ML-DFT (r2SCAN) gives Mg4Te3Se (space group P21/c) an electron polaron mass of 0.26 m_e.

ML-DFT (r2SCAN) predicts that LiMgAl2 (space group Fm-3m) has a mean sound speed of 4.7 km/s.

ML-r2SCAN+rVV10 gives KRb2Sr8LiZn4O14 (space group P-1) a magnetic moment of 0.00 μB per atom.

ML-DFT (r2SCAN) predicts that Sr3Ni2Pd2Si4 (space group Immm) has an absorption of a small sphere in water (400 to 700 nm) of 29 μm²/μm³.

ML-DFT (r2SCAN) gives La6Sc3FeNi6Bi12Rh9 (space group P4/nmm) an elastic constant (C13) of 80 GPa.

ML-r2SCAN+U gives CoPtAl2O6 (space group P1) a magnetisation of 0.01 T.

ML-r2SCAN+rVV10 predicts that C9H12N2O2S (space group P21) has a predicted least direct gap of 3.9 eV.

ML-DFT (r2SCAN) predicts that LaMg2CuMn4 (space group R-3m) has an interband ε2 (1.25 eV) of 33.

ML-r2SCAN with spin–orbit coupling predicts that NH4Cl (space group P4/nmm) has a conduction spin splitting of 0 meV.

ML-DFT (r2SCAN) gives ZnAl2GeN4 (space group I-42m) an electron Frohlich coupling of 0.6.

ML-r2SCAN+U gives CuTl3Co4O12 (space group P1) a magnon bandwidth of 43 meV.

ML-r2SCAN+U+rVV10 gives CuCr(PO4)2 (space group P21/m) a predicted gap slope with log volume of 0.3 eV.

ML-DFT (r2SCAN) gives Ca8Al4Ag9Au3 (space group Cm) a bulk over shear modulus of 2.8.

ML-DFT (r2SCAN) predicts that GaRh2Cu (space group Pmmn) has a daylight through a 10 nm film of 22 %.

ML-DFT (r2SCAN) predicts that Y6GeP2S3 (space group C2/m) has a reflectance (450 nm) of 28 %.

ML-r2SCAN with HSE06 band edges predicts that a silver vacancy in Rb4HfTiAg4Se8 (space group C222) (remark: further charges may be stable) has a transition level below conduction band (0/-1) of 1.9 eV.

ML-DFT (r2SCAN) predicts that Ti4CuGa7In4 (space group Immm) has a cohesive energy of 3.5 eV/atom.

ML-DFT (r2SCAN) gives ThOSe (space group P4/nmm) a distance to the next valence band of 0.00 eV.

ML-hybrid DFT (HSE06) predicts that Fr2Zn3Sn2 (space group I213) has a volume of 36 Å³ per atom.

ML-r2SCAN with spin–orbit coupling gives Ba3Sr2ZnTe6 (space group C2/m) a conduction spin splitting coefficient α of 0.000 eV Å.

ML-DFT (r2SCAN) gives Sb2Mn3Ge2 (space group R-3m) a Debye temperature of 253 K.

ML-DFT (r2SCAN) predicts that Zn6NiNb2 (space group P-62m) has a spin polarisation at Fermi level of -1 %.

ML-r2SCAN+U predicts that V2Si3Ge6O20 (space group R3m) (at a temperature of 300 K) has a frequency below which heat is carried (90%) of 182 cm-1.

ML-DFT (r2SCAN) predicts that LaPt2Zn9 (space group I41/amd) has an interband ε2 (3 eV) of 12.

ML-DFT (r2SCAN) predicts that NiHfGe2O7 (space group C2) has a distance to the next conduction band of 0.8 eV.

ML-r2SCAN+rVV10 gives CsBiZn2Cl8 (space group P4/mbm) a distance to the next conduction band of 0.1 eV.

ML-DFT (r2SCAN) predicts that ScTiMn2Au28 (space group Cmmm) has a resistivity times mean free path of 16 ×10⁻¹⁶ Ω m².

ML-DFT (r2SCAN) predicts that SrNb2Ga9 (space group P6/mmm) has a mean sound speed of 3.0 km/s.

ML-r2SCAN with HSE06 band edges predicts that yttrium at the cadmium position in CdSbTe2Cl (space group Pnma) (at the allowed chemical potentials that minimize its formation energy) (remark: further charges may be stable) has a formation energy with Fermi level at valence band top (charge +1) of 0.3 eV.

ML-DFT (r2SCAN) predicts that Hf2NbV3B12 (space group Fmmm) has a unscreened plasma energy of free electrons of 5.0 eV.

ML-DFT (r2SCAN) gives Sr3Pt3Zn (space group Cmcm) a formation energy with spin-orbit coupling of -0.8 eV/atom.

ML-PBEsol+U predicts that Sr3IrO6 (space group C2/m) has an electronic polarisability of 21 Å³ per formula unit.